Properties predicted by machine learning

C2H8Co3O10Te2 [P21/c]
functional: ML-r2SCAN+rVV10
Ranganathan–Ostoja-Starzewski anisotropy index: 1.0